Surrogate-model predictions

PdS (001) covered by Au (100); ML-r²SCAN+rVV10 (remark: this method failed a lab check: work of separation); work of separation: 1.6 J/m²
TiS₂ (0001) covered by AlN (0001)A; ML-r²SCAN+rVV10; work of separation: 1.46 J/m²
Sc-ended ScB₂ (11−21) with a Pt (111) overlayer; ML-r²SCAN+rVV10 (remark: this method has passed no lab check, and failed one on pairs that react); work of separation: 4.11 J/m²
KCuO₂ (110) covered by YbSi₂ (10-11); ML-r²SCAN+rVV10 (remark: this method failed a lab check: work of separation); work of separation: 0.88 J/m²
Zr (10-10) covered by hexagonal Co (10-10); ML-r²SCAN+rVV10; work of separation: 4.14 J/m²
baddeleyite-structured ZrO₂ (111) with a Ba (110) overlayer; ML-r²SCAN+rVV10 (remark: this method failed a lab check: a work of adhesion's change between two substrates); work of separation: 0.96 J/m²
Imm2 Cu2SnTe3(010) on Immm RbO(011); ML-r²SCAN+rVV10 (remark: this method failed a lab check: work of separation); work of separation: 0.28 J/m²
Nb₂O₅ (111) covered by TaP (103); ML-r²SCAN+rVV10 (remark: this method failed a lab check: work of separation); work of separation: 1.22 J/m²
trigonal La₂O₃ (0001) covered by TiO₂ (101) [I4₁/amd]; ML-r²SCAN+rVV10; work of separation: 1.66 J/m²
K₂MgH₄ (001) covered by Co₂MnSi (211); ML-r²SCAN+rVV10 (remark: this method failed a lab check: work of separation); work of separation: 0.93 J/m²
YCu₅ (11-21) covered by VRh₃ (111); ML-r²SCAN+rVV10; work of separation: 3.86 J/m²
polar orthorhombic hafnia-structured ZrO₂ (100) with a Li (110) overlayer; ML-r²SCAN+rVV10 (remark: this method failed a lab check: a work of adhesion's change between two substrates); work of separation: 1.57 J/m²
Pm-3m NdHg(100) on Fm-3m Rh(111); ML-r²SCAN+rVV10; work of separation: 4.1 J/m²
P4/mmm PdHg(110) on Fm-3m K2PtCl6(110); ML-r²SCAN+rVV10 (remark: this method failed a lab check: work of separation); work of separation: 0.41 J/m²
baddeleyite-structured HfO₂ (001) with a Sr (111) overlayer; ML-r²SCAN+rVV10 (remark: this method failed a lab check: a work of adhesion's change between two substrates); work of separation: 1.5 J/m²
CoPt (100) covered by monoclinic MoO₂ (10-1); ML-r²SCAN+rVV10; work of separation: 2.1 J/m²
P21/c Sr2B2O5(100) on R-3 CaSnO3(01-12); ML-r²SCAN+rVV10; work of separation: 0.94 J/m²
Mo₂N (001) covered by PdGe (011); ML-r²SCAN+rVV10; work of separation: 2.49 J/m²
PtSn (10-11) covered by Ti₂Se (010); ML-r²SCAN+rVV10; work of separation: 2.94 J/m²
CuGaO₂ (01-12) covered by BaZrO₃ (100); ML-r²SCAN+rVV10; work of separation: 1.57 J/m²
NaTaO₃ (120) with an Os (0001) overlayer; ML-r²SCAN+rVV10 (remark: this method failed a lab check: a work of adhesion's change between two substrates); work of separation: 1.1 J/m²
P63/mmc Cd(0001) on P42/nmc HfO2(100); ML-r²SCAN+rVV10 (remark: this method failed a lab check: work of separation); work of separation: 0.66 J/m²
CuNbO₃ (110) covered by HfMo₂ (111); ML-r²SCAN+rVV10 (remark: this method failed a lab check: work of separation); work of separation: 3.13 J/m²
V (100) covered by ZrGe₂ (010); ML-r²SCAN+rVV10; work of separation: 3.94 J/m²